Surrogate-model predictions for known or invented materials (not first-principles results)

Compound & Symmetry & Case & Functional & Remark & Result \\
\hline
MnAu4Ga(001) & P-1, no. 2 & - & ML-r2SCAN & - & vacuum work function 4.69 eV \\
BaCaSi(101) & Pnma, no. 62 & - & an ML model of the study of adsorption in HSE06+D4 (starting from r2SCAN+rVV10's structures) & - & ΔE_S* (HSE06+D4) -2.73 eV \\
Ta2GaC (0001) (P63/mmc)/InSe (0001) (P-6m2) & - & - & ML-r2SCAN+rVV10 & this method failed a lab check & work per unit area to separate the interface into two free surfaces 2.01 J m⁻² \\
La3ScS6 & R-3 & - & ML-r2SCAN & - & B0 63 GPa \\
CePt3B(100) & P4mm, no. 99 & - & ML-RPBE & - & Ead of Cl using RPBE -1.71 eV \\
LaMg (100) (Pm-3m)/PtGe2 (101) (Pnnm) & - & - & ML-r2SCAN+rVV10 & this method failed a lab check & work per unit area to separate the interface into two free surfaces 2.98 J m⁻² \\
BaScCu4(112) & Pmmm, no. 47 & - & ML-RPBE & - & Ead of O using RPBE -1.77 eV \\
Ba4MgSi2N6 & Fddd & Rh on N's site & ML-r2SCAN with HSE06 band edges & further charges may be stable & (+/0) donor level above the valence band 0.89 eV \\